Properties of Mg2.97Y0.03Sb2 (#164)
ML-estimated lattice parameter a: 0.4366 nm